Ge1 Se3 Sr1 in C2/m, #12, Ge–Sr antisite pair, charge: 0 by ML-r²SCAN+rVV10 → energy to exchange two nearby atoms 2.33 eV
C10H10N4Cu in P-1 by ML-DFT-HSE06 → estimated band gap 3.31 eV